Learned estimates of DFT results for materials that may not exist:

formula & symmetry & case & functional & remark & result \\
\hline
monoclinic ScBiSb$_2$S$_6$ & P2$_1$/m & - & ML-r2SCAN and r2SCAN+rVV10 & - & static dielectric constant 38.4 \\
(311) cubic TiB$_{12}$ surface & Fm-3m & - & ML-r²SCAN & - & surface energy 2.65 J/m2 \\
orthorhombic InAsH$_4$O$_5$ & Pnma & - & ML-HSE & - & predicted band gap 5.42 eV \\
Ti4Ta2Mo & P-1 & (10-2) surface & ML-r²SCAN & - & adsorption energy of CO by r2SCAN -3.54 eV \\
Se-Sb-Nb-Te glass (16 at.% Sb, 8 at.% Nb and 4 at.% Te, balance Se) & - & - & ML-r2SCAN with HSE06's shift & a learned potential made the glass; this method failed a lab check & predicted Tauc gap 1.15 eV \\
FrAgPS3 & C2/m & - & ML-r2SCAN+rVV10 & - & formation energy -0.71 eV/atom \\
Ru in contact with InGaAs$_2$ (110) & - & - & ML-r²SCAN & - & interface energy 1.21 J/m² \\
cubic Ga & Fm-3m & Sc as a dilute alloying solute & ML-r²SCAN & - & heat of solution from its element -1.53 eV \\
orthorhombic NbZrMn$_2$ & Pmma & - & ML-r²SCAN & - & predicted band gap 0.00 eV \\
orthorhombic Ag$_2$GeTe$_3$ & Cmc2$_1$ & neutral Ag vacancy defect, Ag-rich limit & ML-r²SCAN & - & formation energy 0.27 eV \\
orthorhombic Sn$_2$S$_5$ & C222$_1$ & - & ML-r2SCAN+rVV10 & - & predicted band gap 1.17 eV \\
monoclinic Ca$_2$GaGeP & P2$_1$/m & - & ML-r2SCAN+rVV10 & - & shear modulus 26.3 GPa \\